Machine-learning estimates, not calculations

Within estimated r²SCAN+rVV10, Y<sub>2</sub>C(0001) (R-3m) grown on TiO<sub>2</sub>(100) (P4<sub>2</sub>/mnm) (remark: this method failed a lab check: work of separation) is found to have an ideal work of separation of 2.53 J/m².